Calculated results with some random noise added

Calculations on Y occupying one Hf site paired with one S atom in place of a host O atom at nearest-neighbour distance in monoclinic HfO2 in P21/c with approximate HSE06 (remark: a level of S_O–Y_Hf may be missing) yield a charge-conserving binding energy for S_O(0) + Y_Hf(-1) → S_O–Y_Hf(-1) of 0.26 eV.
With approximate HSE06, we obtain for the La_Hf-Sc_Hf complex in HfZrO4 in Pc (an ordered alloy) (remark: the host may rearrange around La_Hf–Sc_Hf(0)) a binding energy (positive if they attract) (La_Hf(0) + Sc_Hf(0) → La_Hf–Sc_Hf(0)) of 0.82 eV.
Calculations on a lanthanum atom occupying a hafnium site next to nitrogen at an oxygen site in HfSiO4 in I41/amd with approximate HSE06 yield a charge-conserving binding energy for La_Hf(-1) + N_O(+1) → La_Hf–N_O(0) of 1.07 eV.
With approximate HSE06, we obtain for Zn at an Al site beside Li substituting for Al in wurtzite AlN a binding energy (attraction positive) for Li_Al(+1) + Zn_Al(0) → Li_Al–Zn_Al(+1) of 0.18 eV.